{"compound": "a-SiO2/a-HfO2 interface with Nb–P oxide interlayer (cation ratio 75:25)", "method": "ML-r²SCAN", "remark": "a learned potential made the glass; this method failed a lab check; the HfO2 is largely crystalline", "threshold voltage shift [V]": -0.325}
{"compound": "a-SiO2/a-HfO2 interface with Ho–Ce oxide interlayer (cation ratio 75:25)", "method": "ML-r²SCAN", "remark": "a learned potential made the glass; this method failed a lab check; the HfO2 is largely crystalline", "threshold voltage shift [V]": -0.411}